Output of a DFT surrogate for materials that may not exist (not calculations).

- Zn₂TeSe (space group P3m1), nitrogen dopant on a tellurium site (N_Te), under the most favorable growth conditions for the defect: ML-r2SCAN+rVV10 with HSE06 band edges (remark: further charges may be stable) E_form at the VBM (q = 0) 2.02 eV
- Sr₃CaO₄ (space group Cmmm), cobalt dopant on a calcium site (Co_Ca), under the most favorable growth conditions for the defect: ML-r2SCAN with HSE06 band edges (remark: further charges may be stable) E_form at the VBM (q = 0) 0.94 eV